{"compound": "NbAl3", "space_group": "I4/mmm", "system": "(001) surface", "method": "ML-r2SCAN meta-GGA", "E_vac − EF [eV]": 4.25}
{"compound": "Pd3P/aluminum nitride (0001) metal-semiconductor junction", "method": "ML-r2SCAN meta-GGA", "energy per unit interface area [J/m²]": 1.89}
{"compound": "Y3Al11", "space_group": "Immm", "method": "ML-r2SCAN, quasi-harmonic to first order", "mean linear thermal expansion coefficient at 300 K from r2SCAN [10⁻⁶/K]": 13.8}
{"compound": "HgxZn1−xTe (x = 0.4375)/ZnxCd1−xTe (x = 0.5) heterojunction, coherently strained to (001)-oriented Zn0.375Cd0.625Te", "method": "ML-HSE06 with spin–orbit coupling", "remark": "this method failed a lab check", "band offset VBM(Hg0.4375Zn0.5625Te) − VBM(Zn0.5Cd0.5Te) [eV]": 0.24}
{"compound": "Zn3(AsO4)2", "space_group": "P2_1/c", "system": "Sn incorporated on the As sublattice (Sn(As))", "method": "ML-DD-RSH-CAM", "remark": "further charges may be stable", "(0/1−) thermodynamic transition level above the valence band edge [eV]": 3.23}
{"compound": "NaCuIn2Te4", "space_group": "I-42m", "method": "ML-r2SCAN+rVV10", "E_form [eV/atom]": -0.47}
{"compound": "MgNbCo2", "space_group": "Fm-3m", "system": "(311) surface", "method": "ML-r2SCAN+rVV10", "surface energy σ [J/m²]": 2.56}
{"compound": "Zn3Y2Se6", "space_group": "R3", "system": "Zn-site vacancy (V(Zn))", "method": "ML-HSE06 hybrid DFT", "remark": "further charges may be stable", "(0/1−) thermodynamic transition level above the valence band edge [eV]": 0.76}
{"compound": "ReZr gate on zirconia", "method": "ML-r2SCAN meta-GGA", "remark": "a learned potential made the glass", "rigid work of separation [J/m²]": 3.93}
{"compound": "monoclinic hafnium trisulfide (001) on top of tin selenide (100) (Pnma)", "method": "ML-r2SCAN+rVV10 with HSE06 band edges", "band offset VBM(HfS3) − VBM(SnSe) [eV]": -1.70}
{"compound": "Ca3PI3", "space_group": "Pm", "method": "ML-r2SCAN+rVV10", "estimated Eg [eV]": 2.35}
{"compound": "Yb2Co12P7", "space_group": "P-6", "method": "ML-HSE06 hybrid DFT", "estimated Eg [eV]": 0.00}
{"compound": "Pb(111) on KCl(110) (rock salt structure)", "method": "ML-r2SCAN+rVV10", "remark": "this method failed a lab check", "separation work [J/m²]": 0.24}
{"compound": "TiAl5Bi3O14", "space_group": "C2/m", "system": "neutral O-site vacancy (V(O)), O-rich conditions", "method": "ML-r2SCAN meta-GGA", "formation energy E_f [eV]": 4.67}
{"compound": "InxGa1−xP (x = 0.8125)/GaP1−xSbx (x = 0.6875) heterojunction, coherently strained to (001)-oriented Si0.65625Ge0.34375", "method": "ML-HSE06 with spin–orbit coupling", "remark": "this method failed a lab check", "band offset CBM(GaP0.3125Sb0.6875) − CBM(In0.8125Ga0.1875P) [eV]": 0.20}
{"compound": "BiRhSe", "space_group": "P213", "system": "N on Se's site", "method": "ML-HSE06 hybrid DFT", "remark": "further charges may be stable", "(1+/0) thermodynamic transition level above the valence band edge [eV]": 0.26}
{"compound": "antimony(0001) coating on sodium oxide (111)", "method": "ML-r2SCAN+rVV10 with HSE06 band edges", "n-type SBH [eV]": 2.65}
{"compound": "Sc3Au3Sb4", "space_group": "I-43d", "method": "ML-r2SCAN meta-GGA", "ε_inf": 28.0}
{"compound": "IrCu gate on silica", "method": "ML-r2SCAN meta-GGA", "remark": "a learned potential made the glass", "rigid work of separation [J/m²]": 0.57}
{"compound": "Rb2H2Te", "space_group": "C2/c", "method": "ML-r2SCAN meta-GGA", "remark": "without LO-TO splitting", "highest optical phonon frequency at Γ [cm^-1]": 2139}
{"compound": "Mg2Si(CN2)4", "space_group": "I-42m", "method": "ML-r2SCANh", "static k value": 5.23}
{"compound": "CdSe1−xTex (x = 0.25)/Zn0.3125Cd0.6875Se0.125Te0.875 heterojunction, coherently strained to (110)-oriented CdTe", "method": "ML-HSE06 with spin–orbit coupling", "remark": "this method failed a lab check", "band offset VBM(CdSe0.75Te0.25) − VBM(Zn0.3125Cd0.6875Se0.125Te0.875) [eV]": -0.29}
{"compound": "Ba3Nb2O2(AsO4)4", "space_group": "P-1", "system": "interstitial O, in the growth that favours it most", "method": "ML-r2SCAN with HSE06 band edges", "remark": "further charges may be stable", "ΔHf (EF = E_VBM + Eg/2) [eV]": 2.09}
{"compound": "1L-TiS3 in contact with graphite", "method": "ML-r2SCAN+rVV10", "unrelaxed W_sep [J/m²]": 0.33}
{"compound": "Hf15Mg3Ti2", "space_group": "Pa-3", "method": "ML-r2SCAN+rVV10", "E_form [eV/atom]": 0.07}
{"compound": "gallium nitride with a hafnium oxide overlayer", "method": "ML-r2SCAN with hybrid band edges", "remark": "a learned potential made the glass; this method failed a lab check", "conduction-band offset ΔEc (HfO2 minus GaN) [eV]": 1.88}
{"compound": "ZrIr3/diamond(001) metal-semiconductor junction", "method": "ML-r2SCAN with HSE06 band edges", "remark": "this method failed a lab check", "n-type SBH [eV]": 4.30}
{"compound": "RbBa3NaS4", "space_group": "P3m1", "method": "ML-r2SCAN+rVV10", "remark": "without LO-TO splitting", "highest optical phonon frequency at Γ [cm^-1]": 253}
{"compound": "molybdenum(110) coating on antimony trioxide (100)", "method": "ML-r2SCAN+rVV10", "remark": "this method failed a lab check", "separation work [J/m²]": 1.00}
{"compound": "CaHfO3/Y0.5Bi0.5ScO3 on NdScO3(001)", "method": "an ML model of a dielectric-dependent hybrid with spin–orbit coupling", "remark": "this method failed a lab check", "band offset CBM(Y0.5Bi0.5ScO3) − CBM(CaHfO3) [eV]": -1.17}
{"compound": "KSbS3", "space_group": "P2_1", "method": "ML-r2SCAN meta-GGA", "mh* [mₑ]": 1.54}
{"compound": "gallium(010) coating on rhenium diboride (10−10)", "method": "ML-r2SCAN+rVV10", "remark": "this method failed a lab check", "separation work [J/m²]": 3.15}